* single-layer BiOI/PdBi2 interface: ML-r2SCAN+rVV10 with HSE06 band edges (remark: this method failed a lab check) ΦBn -0.5 eV